Estimated by a model fitted to DFT

* orthorhombic Pt2Ge3(100)/cubic TbNiSb(110): ML-predicted r²SCAN+rVV10 (remark: this method failed a lab check: work of separation) work of separation 2.35 J m-2
* cubic Ge(110)/hexagonal ZnO(10-10): ML-predicted r²SCAN+rVV10 work of separation 1.22 J m-2
* P6/mmm YSi2(11-20) on P63/mmc Be(0001): ML-predicted r²SCAN+rVV10 work of separation 1.87 J m-2
* Zn(0001)/Mo2B(101) interface: ML-predicted r²SCAN+rVV10 (remark: this method has passed no lab check, and failed one on pairs that react) work of separation 3.14 J m-2
* orthorhombic Cr3C(011)/orthorhombic ZnGeN2(010): ML-predicted r²SCAN+rVV10 (remark: this method failed a lab check: work of separation) work of separation 3.65 J m-2
* orthorhombic NiSb2(101)/cubic Li2AgSb(100): ML-predicted r²SCAN+rVV10 (remark: this method failed a lab check: work of separation) work of separation 1 J m-2
* Cmc21 Cs2S3(110) on P4/nmm AgLaOS(001): ML-predicted r²SCAN+rVV10 work of separation 0.55 J m-2
* P63/mmc Ti2AlN(0001) on P-4m2 CdZnTe2(100) [zincblende (110)]: ML-predicted r²SCAN+rVV10 (remark: this method failed a lab check: work of separation) work of separation 2.34 J m-2